Surrogate-model predictions

| Compound | Functional | Remark | Work of separation [J m-2] |
|---|---|---|---|
| Cmcm YGe3(010) on R-3m NaInSe2(10-14) | estimated r2SCAN+rVV10 | this method failed a lab check: work of separation | 1.57 |
| NbP(001)/Sc₂Te₃(001) | estimated r2SCAN+rVV10 | this method failed a lab check: work of separation | 1.86 |